Q: What does ML-r2SCAN+rVV10 shifted to the HSE06 gap give for triclinic GaTaSeO3 in P1?
A: The Δn (long-wavelength limit) is 0.20.

Task: estimate the ML-r2SCAN+U shifted to the HSE06 gap result for orthorhombic FeSe2F11 in Ibam.
Answer: direct absorption onset at α = 10 μm⁻¹ 4.9 eV

Task: estimate the ML-r2SCAN+rVV10 shifted to the HSE06 gap result for Sr6MoO6(AlO3)2 in Cmcm.
Answer: direct absorption onset at α = 1 μm⁻¹ 3.4 eV

Q: What does ML-r²SCAN give for orthorhombic NbTa3Mg8O18 in Pbcn?
A: The predicted electronic band gap Eg with SOC included is 4.2 eV.

Task: estimate the ML-r2SCAN + SOC result for monoclinic C8H10CdCl2As4 in Pc.
Answer: magnitude of the valence-band spin splitting 5.3 meV

Task: estimate the ML-r²SCAN result for tetragonal Sr2Pd4Si3Pb in P-4m2 (remark: probably metallic, and in good metals electrons carry most of the heat).
Answer: minimum lattice thermal conductivity κ_min 0.63 W/m·K

Task: estimate the ML-r2SCAN+U result for Sr3Mo2Si3O12 in Ia-3d.
Answer: highest magnetic moment on any atom 1.8 μ_B

Q: What does ML-r²SCAN give for tetragonal Mg4RhSb2 in P42/mnm?
A: The volumetric mass density is 4.7 g/cm3.

Q: What does ML-r²SCAN give for SrPbHg2Ge8N14 in P3?
A: The predicted min. direct gap is 1.3 eV.

Task: estimate the ML-r²SCAN result for trigonal LaAlTeO6 in P-31c.
Answer: predicted min. direct gap 4.5 eV

Q: What does ML-r²SCAN give for hexagonal Hf2CaMgSi2 in P63/mmc?
A: The elastic stiffness C33 is 126 GPa.

Q: What does ML-r2SCAN+U give for monoclinic TaTiF7 in P21?
A: The electron density-of-states effective mass is 7 m_e.

Task: estimate the ML-r²SCAN result for monoclinic ZnLa8F2 in C2/m.
Answer: imaginary part of the interband dielectric function at 1 eV 46

Q: What does ML-r2SCAN shifted to the HSE06 gap give for monoclinic Zn3V2TlNaO9 in C2/c?
A: The direct absorption onset at α = 10 μm⁻¹ is 4.7 eV.

Task: estimate the ML-r²SCAN result for Sr4MgGa2 in R-3m.
Answer: cohesive energy (E_coh) 2.3 eV per atom

Task: estimate the ML-r²SCAN result for monoclinic Al2GaBa2 in C2/m.
Answer: reflectance R(λ_dip) 43 %

Q: What does ML-r2SCAN+rVV10 give for C10H8N6 in P21?
A: The linear pressure coefficient of Eg is -104 meV/GPa.

Q: What does ML-r²SCAN give for YWN3 in R3c?
A: The m*h,∥c is 1.6 m_e.

Q: What does ML-r²SCAN give for Y15NiIr12Ru2 in Fm-3?
A: The R at λ = 650 nm is 62 %.

Task: estimate the ML-r²SCAN result for cubic ZnMn3O4 in P-43m.
Answer: predicted volumetric deformation potential of the energy gap 0.1 eV

Task: estimate the ML-r2SCAN+rVV10 result for GaZrNbOx glass (Ga:Zr:Nb = 48:45:7) (remark: a learned potential made the glass).
Answer: mean cationic coordination number ⟨CN⟩ 5.5

Q: What does ML-r²SCAN give for NbVGa2 in P4/mmm?
A: The ε1 at 633 nm is -4.

Q: What does ML-HSE give for the (001) surface plane of tetragonal Al2CdTe4 in I-4 (from the bulk band edges)?
A: The CBM depth below vacuum is 3.7 eV.

Task: estimate the ML-r²SCAN result for tetragonal In8NiY2 in P4/mmm.
Answer: R at λ = 450 nm 65 %

Q: What does ML-r2SCAN, against HSE06's band edges give for Mg on Y's site in Y2Ge2O7 in Fd-3m?
A: The distance of the deepest charge transition level from the closer band edge is 1.1 eV.

Q: What does ML-r2SCAN+rVV10 give for tetragonal Co5V5SeS12 in P-4m2?
A: The volumetric mass density is 4.1 g/cm3.

Task: estimate the ML-r²SCAN result for TaSn6Pt4W8 in Fm-3m.
Answer: vibrational contribution to the free energy at 1000 K -422 meV per atom

Task: estimate the ML-r2SCAN+rVV10 result for monoclinic Sn2Y2Sb2As in C2/m.
Answer: Fermi-level density of states 0.26 per eV per atom

Q: What does ML-r2SCAN+rVV10 give for the Pt(111)/Ni2Si(100) interface?
A: The metal–substrate distance is 1.7 angstrom.

Task: estimate the ML-r²SCAN result for MgSb2 in I4122.
Answer: transverse contraction ratio 0.31

Q: What does ML-r²SCAN give for tetragonal Rh2IrC in P4/mmm?
A: The R at λ = 550 nm is 66 %.

Task: estimate the ML-r2SCAN+rVV10 result for RbCeSb6P14Pd9S6 in C2/c.
Answer: electron density-of-states effective mass 0.8 m_e